Surrogate-model predictions

cubic Pd13Te3(111) on an α-Ga(100) substrate was studied in ML-r2SCAN+rVV10, where its ideal work of separation equals 3.17 J m-2.
γ′-Cu3Al(001) on a trigonal BaMg2P2(0001) substrate was studied in ML-r2SCAN+rVV10 (remark: this method failed a lab check: work of separation), where its ideal work of separation equals 1.43 J m-2.
P63/mmc Hf(0001) on I41/amd Sn(101) was studied in ML-r2SCAN+rVV10, where its ideal work of separation equals 2.96 J m-2.
Within ML-r2SCAN+rVV10, Pm-3n Mo3Si(100) on Fm-3m ScSe(100) is found to have an ideal work of separation of 2 J m-2.
β-YSF(10-10) on a rhombohedral KYS2(10-14) substrate was studied in ML-r2SCAN+rVV10, where its ideal work of separation equals 0.48 J m-2.
Within ML-r2SCAN+rVV10, the Li(110)–Ti-terminated Ti2SC(0001) (211 MAX structure) interface (remark: this method has passed no lab check, and failed one on pairs that react) is found to have an ideal work of separation of 2.15 J m-2.
α-V3S(110) on an orthorhombic Cu3Ge(100) substrate was studied in ML-r2SCAN+rVV10, where its ideal work of separation equals 2.78 J m-2.
hexagonal Tm(10-10) on a cubic K2SnCl6(100) substrate was studied in ML-r2SCAN+rVV10 (remark: this method failed a lab check: work of separation), where its ideal work of separation equals 1.38 J m-2.
cubic Li3Sb(111) on a rhombohedral Bi2Te3(0001) substrate was studied in ML-r2SCAN+rVV10, where its ideal work of separation equals 0.62 J m-2.
P63/mmc Re(0001) on Fm-3m Ba2MgWO6(111) was studied in ML-r2SCAN+rVV10 (remark: this method failed a lab check: work of separation), where its ideal work of separation equals 1.56 J m-2.
Within ML-r2SCAN+rVV10, cubic LuS(100) on a cubic LiI(110) substrate (remark: this method failed a lab check: work of separation) is found to have an ideal work of separation of 0.35 J m-2.
1T-PtTe2(0001) on a tetragonal BaNb7O9(001) substrate was studied in ML-r2SCAN+rVV10, where its ideal work of separation equals 0.77 J m-2.
Within ML-r2SCAN+rVV10, Fm-3m Cu(100) on C2/m MgV2O6(10-1) (remark: this method failed a lab check: work of separation) is found to have an ideal work of separation of 1.07 J m-2.
Fm-3m Rh(100) on C2/m Gd3BiO3(100) was studied in ML-r2SCAN+rVV10 (remark: this method failed a lab check: work of separation), where its ideal work of separation equals 2.99 J m-2.
Within ML-r2SCAN+rVV10, fcc Rh(100) on a cubic Ag2O(100) substrate (remark: this method failed a lab check: work of separation) is found to have an ideal work of separation of 3.2 J m-2.
Within ML-r2SCAN+rVV10, half-Heusler YPtSb(100) on a cubic Mg2Ge(110) substrate is found to have an ideal work of separation of 1.46 J m-2.
Within ML-r2SCAN+rVV10, fcc Pt(110) on a rutile RuO2(110) substrate is found to have an ideal work of separation of 1.96 J m-2.
Within ML-r2SCAN+rVV10, the Sb(0001)–ZnF2(110) (rutile structure) interface (remark: this method failed a lab check: a work of adhesion's change between two substrates) is found to have an ideal work of separation of 0.33 J m-2.
Within ML-r2SCAN+rVV10, Pm-3m ScPd3(100) on Im-3m V(100) is found to have an ideal work of separation of 4.11 J m-2.
Within ML-r2SCAN+rVV10, fcc Pb(111) on a trigonal SrMg2Bi2(0001) substrate (remark: this method failed a lab check: work of separation) is found to have an ideal work of separation of 0.73 J m-2.
P6/mmm HfB2(11-20) on Fm-3m Pt(100) was studied in ML-r2SCAN+rVV10, where its ideal work of separation equals 5.65 J m-2.
Within ML-r2SCAN+rVV10, tetragonal ZrSiSe(001) on a cubic BaF2(111) substrate (remark: this method failed a lab check: work of separation) is found to have an ideal work of separation of 0.42 J m-2.
cubic YP(100) on an AlB2-type YSi2(10-10) substrate was studied in ML-r2SCAN+rVV10, where its ideal work of separation equals 1.04 J m-2.
the Sn(100)–BaF2(110) (fluorite structure) interface was studied in ML-r2SCAN+rVV10 (remark: this method failed a lab check: a work of adhesion's change between two substrates), where its ideal work of separation equals 0.33 J m-2.